Surrogate-model predictions

With ML-r2SCAN+rVV10, we obtain for tetragonal Zr3Te (100)/tetragonal CaGeN2 (001) (remark: this method failed a lab check: work of separation) a work of separation W_sep of 3.05 J/m². With ML-r2SCAN+rVV10, we obtain for tetragonal Hf3Si2 (100)/orthorhombic Si2CN4 (100) (remark: this method failed a lab check: work of separation) a work of separation W_sep of 2.64 J/m². Calculations on cubic Fe3O4 (100)/cubic BN (100) with ML-r2SCAN+rVV10 (remark: this method failed a lab check: work of separation) yield a work of separation W_sep of 2.01 J/m². Calculations on P213 CoSi(100) on P63/mmc AuSn(10-11) with ML-r2SCAN+rVV10 yield a work of separation W_sep of 2.01 J/m². With ML-r2SCAN+rVV10, we obtain for Immm LiC(112) on Pm-3m KZnF3(110) a work of separation W_sep of 1.1 J/m². With ML-r2SCAN+rVV10, we obtain for K(110) on TiSi2(111) (C54 structure) (remark: this method has passed no lab check, and failed one on pairs that react) a work of separation W_sep of 1.02 J/m². With ML-r2SCAN+rVV10, we obtain for tetragonal Sr4P2O (101)/rhombohedral Ga2O3 (10-11) a work of separation W_sep of 1.76 J/m². With ML-r2SCAN+rVV10, we obtain for hexagonal Ti2GaC (0001)/tetragonal BaSrTi2O6 (100) [perovskite (110)] (remark: this method failed a lab check: work of separation) a work of separation W_sep of 2.79 J/m². Calculations on hexagonal WC (10-11)/hexagonal LaGa2 (0001) with ML-r2SCAN+rVV10 yield a work of separation W_sep of 3.1 J/m². With ML-r2SCAN+rVV10, we obtain for cubic CuAu3 (110)/orthorhombic ZrPtGe (001) a work of separation W_sep of 2.86 J/m². With ML-r2SCAN+rVV10, we obtain for orthorhombic BiInO3 (010)/cubic NbFeSb (110) a work of separation W_sep of 2.37 J/m². With ML-r2SCAN+rVV10, we obtain for Cmcm TiSi2(001) on P4132 Ta3Al2C(100) a work of separation W_sep of 3.45 J/m². Calculations on cubic Au (111)/hexagonal LaZn5 (0001) with ML-r2SCAN+rVV10 yield a work of separation W_sep of 2.94 J/m². With ML-r2SCAN+rVV10, we obtain for orthorhombic CrB4 (101)/tetragonal NbIr (110) a work of separation W_sep of 5.36 J/m². With ML-r2SCAN+rVV10, we obtain for orthorhombic BaAg2 (011)/hexagonal CoSn (0001) a work of separation W_sep of 1.84 J/m². With ML-r2SCAN+rVV10, we obtain for hexagonal LiPd (10-11)/tetragonal Mo5Si3 (100) a work of separation W_sep of 2.92 J/m². With ML-r2SCAN+rVV10, we obtain for the Sc (0001)–ZrSi (111) (FeB type) interface (remark: this method has passed no lab check, and failed one on pairs that react) a work of separation W_sep of 3.03 J/m². Calculations on rhombohedral LaCuO2 (11-20)/trigonal BaMg2P2 (0001) with ML-r2SCAN+rVV10 yield a work of separation W_sep of 0.93 J/m². With ML-r2SCAN+rVV10, we obtain for I4/mmm Ca2ZnN2(001) on P-4m2 Ga2AsP(001) [zincblende (100)] a work of separation W_sep of 1.16 J/m². With ML-r2SCAN+rVV10, we obtain for cubic FeRh (100)/hexagonal Ti2InN (0001) a work of separation W_sep of 4.3 J/m². Calculations on tetragonal NbGa3 (101)/hexagonal Ru (0001) with ML-r2SCAN+rVV10 yield a work of separation W_sep of 4.21 J/m². Calculations on cubic TmTl (100)/tetragonal CuBSe2 (101) with ML-r2SCAN+rVV10 (remark: this method failed a lab check: work of separation) yield a work of separation W_sep of 2.58 J/m². Calculations on cubic TiC (100)/cubic BaO (100) with ML-r2SCAN+rVV10 (remark: this method failed a lab check: work of separation) yield a work of separation W_sep of 0.79 J/m². Calculations on cubic PrPt2 (110)/cubic NdPt2 (110) with ML-r2SCAN+rVV10 yield a work of separation W_sep of 3.74 J/m². Calculations on I-4 Zr3Te(110) on P4/mmm MnGa(001) with ML-r2SCAN+rVV10 yield a work of separation W_sep of 3.67 J/m². Calculations on P21/c Pt5Se4(001) on I4/mmm In(101) with ML-r2SCAN+rVV10 yield a work of separation W_sep of 1.34 J/m². With ML-r2SCAN+rVV10, we obtain for the Mg (0001)–TiO2-terminated BaTiO3 (001) (cubic perovskite type) interface (remark: this method failed a lab check: a work of adhesion's change between two substrates) a work of separation W_sep of 1.61 J/m². Calculations on orthorhombic Pb2OClF (111)/rhombohedral Sr2NI (11-20) with ML-r2SCAN+rVV10 yield a work of separation W_sep of 0.98 J/m². With ML-r2SCAN+rVV10, we obtain for R-3m Bi2Te2S(0001) on R-3c Cr2O3(0001) a work of separation W_sep of 0.51 J/m². Calculations on monoclinic Ag2SiS3 (001)/tetragonal InGaSb2 (100) [zincblende (110)] with ML-r2SCAN+rVV10 yield a work of separation W_sep of 0.46 J/m². Calculations on Fd-3m ZnGa2O4(110) on Imma NiFe2O4(100) [spinel (110)] with ML-r2SCAN+rVV10 yield a work of separation W_sep of 4.16 J/m². With ML-r2SCAN+rVV10, we obtain for the Al (111)–O-terminated PtCoO2 (0001) (delafossite type) interface (remark: this method has passed no lab check, and failed one on pairs that react) a work of separation W_sep of 4.56 J/m².